Machine-learning estimates for known or invented materials (not calculations)

formula & space group & theory & result \\
\hline
BaSrMgP2 & Cmc21 & ML-r2SCAN+rVV10 and r2SCAN & binding energy of the electron polaron 33 meV \\
rhombohedral Ti$_8$NSe$_4$S$_3$ & #166 & ML-r2SCAN+rVV10 & imaginary part of the interband dielectric function at 1.25 eV 28.5 \\